# Output of a DFT surrogate for materials that may not exist (not simulated directly)

[ML-r2SCAN] Ni2Ga3 on Si(111), with segregated Hf: γ_int = 0.46 J/m^2
[ML-r2SCAN] Nd₁₅Zn₂Ag₁₅O₃₂ [Cm]: E_form = -2.28 eV/atom
[ML-HSE06 with spin–orbit coupling] Al₀.₃₁₂₅Ga₀.₆₈₇₅As₀.₁₂₅Sb₀.₈₇₅–AlAsSb (43.75% Sb) heterointerface on a (001) GaAs substrate (remark: this method failed a lab check): conduction band offset Ec(AlAs₀.₅₆₂₅Sb₀.₄₃₇₅) − Ec(Al₀.₃₁₂₅Ga₀.₆₈₇₅As₀.₁₂₅Sb₀.₈₇₅) = -0.18 eV
[ML-r²SCAN with HSE06 band edges] YGa₆/GaN(101̄0) Schottky contact (remark: this method failed a lab check): Schottky barrier height for electrons = 0.85 eV
[ML-r²SCAN+rVV10] a-Al₀.₄₄Si₀.₃₁Ba₀.₁₃B₀.₁₂O₀.₈N₀.₅₃ (remark: a learned potential made the glass): density = 3.30 g/cm^3
[ML-r²SCAN+rVV10] MnAs(101̄1) [P6₃/mmc] covered by Al(110) [Fm3̄m] (remark: this method failed a lab check): work of separation per unit area = 1.92 J/m^2
[ML-r2SCAN] Br₆O [R3̄m], (011̄2) facet: surface energy σ = 0.05 J/m^2
[ML-r2SCAN] PtIrB [Fdd2]: E_form = -0.23 eV/atom
[an ML model of a learned potential] a-S₅₅Se₁₈Sb₁₂Si₉As₆: density = 3.09 g/cm^3
[ML-r²SCAN+rVV10] Bi [R-3m], dilute Ir solute: solution enthalpy referenced to the pure solute element = 1.92 eV
[ML-r²SCAN+rVV10] amorphous Al44Si40Mg16 oxide (remark: a learned potential made the glass): density = 2.75 g/cm^3
[ML-HSE06] VCeSbO₆ [P3̄1c]: predicted electronic band gap = 1.81 eV
[ML-r²SCAN+U] TaScMn₂O₆ [R3]: hole effective mass = 6.7 mₑ
[ML-r2SCAN] Sn₇Ga₂Y₃Sr₅ [Pmmm]: rigidity modulus = 30.5 GPa
[ML-r2SCAN] NiLu₂SrO₅ [Pnma]: hole effective mass = 3.19 mₑ
[ML-r²SCAN+rVV10] Al₆₉Ge₂₀As₁₁ metallic glass (remark: a learned potential made the glass): density = 3.84 g/cm^3